Q: What does ML-r2SCAN+rVV10 give for amorphous Ga–P–Te (8 at.% Ga, 35 at.% P and 57 at.% Te) (remark: a learned potential made the glass)?
A: The density is 4.90 g/cm3.

Q: What does ML-DFT-r2SCAN give for Nd6Se5O (C2/m) (remark: 4f levels left out)?
A: The predicted VBM–CBM gap is 0.00 eV.

Task: estimate the ML-r2SCAN with HSE06 band edges result for a Pd5In3/Si (111) Schottky contact (remark: this method failed a lab check).
Answer: electron barrier height 0.65 eV

Q: What does ML-DFT-HSE06 give for C_{S} in Al4C2TeS (I-4) (remark: further charges may be stable)?
A: The E(0/1-) - E_VBM is 0.23 eV.

Task: estimate the ML-DFT-r2SCAN result for the (221) face of LaScMg2 (P4/mmm).
Answer: work function 3.15 eV

Q: What does ML-DFT-r2SCAN give for MgCd3Se3S (P-43m)?
A: The optical dielectric constant is 5.55.

Q: What does ML-r2SCAN+rVV10 give for amorphous In–Si–Te (7 at.% In, 25 at.% Si and 68 at.% Te) (remark: a learned potential made the glass)?
A: The density is 4.77 g/cm3.

Q: What does ML-r2SCAN+rVV10 give for Pm-3m Ni3Si(100) on Im-3m W(110), fit 2 (remark: this method failed a lab check)?
A: The work of separation per unit area is 5.86 J/m².

Task: estimate the ML-DFT-r2SCAN result for ScGe3 (I4/mmm).
Answer: resistivity ρ at 300 K 26.5 uOhm cm

Q: What does ML-RPBE give for the (001) face of AcNiAsO (P4/nmm)?
A: The RPBE ΔE_ads(*H) is -0.28 eV.

Task: estimate the ML-r2SCAN+rVV10 with HSE06 band edges result for a K2S3 (110)/GaAs (110) junction.
Answer: valence band offset E_v(film) − E_v(substrate) -0.59 eV

Q: What does ML-DFT-r2SCAN give for TmVS4 (C2221)?
A: The bulk elastic modulus is 34.1 GPa.

Q: What does ML-r2SCAN+rVV10 with HSE06 band edges give for R-3m KNdS2(10-14) on P-421m BaSe3(100) (remark: 4f levels left out)?
A: The valence band offset E_v(film) − E_v(substrate) is -0.37 eV.

Task: estimate the ML-DFT-r2SCAN result for Sr2Ca4Ga2Cu3Ge9 (P-3m1).
Answer: ω_p 2.73 eV

Task: estimate the ML-r2SCAN+U result for CaIn2NiO5 (C2/m).
Answer: predicted VBM–CBM gap 1.66 eV

Q: What does ML-DFT-r2SCAN give for the (021) face of Ti3Al2Sn (Cmmm)?
A: The surface energy γ is 1.66 J/m².

Task: estimate the ML-DFT-r2SCAN result for VHfN2 (R-3m).
Answer: predicted VBM–CBM gap 0.00 eV

Q: What does ML-r2SCAN with HSE06 band edges give for O on Y's site in KY(SeO4)2 (I-4) (remark: further charges may be stable)?
A: The E(0/1-) - E_VBM is 2.30 eV.

Q: What does ML-r2SCAN+rVV10 give for the TiN (100)/Cu3Au (100) interface (remark: this method failed a lab check)?
A: The work of separation per unit area is 1.96 J/m².

Q: What does ML-r2SCAN+rVV10 give for C8H12F2 (P-3)?
A: The shear elastic modulus is 6.2 GPa.

Q: What does ML-DFT-r2SCAN give for HBe4 (I4/m)?
A: The resistivity ρ at 300 K is 6.9 uOhm cm.

Q: What does ML-r2SCAN+rVV10 give for C8H10O8 (P21/c)?
A: The electron band mass is 5.3 m0.

Q: What does ML-r2SCAN with hybrid band edges give for a-Ga2Pt2O7 deposited on 4H-SiC (remark: a learned potential made the glass; this method failed a lab check)?
A: The CBO (insulator minus the semiconductor) is -0.01 eV.

Q: What does ML-DFT-HSE06 give for amorphous Si-Ta-O-N (cation ratio Si:Ta = 56:44, N/(N+O) = 0.19) (remark: a learned potential made the glass)?
A: The predicted energy gap including band tails is 3.62 eV.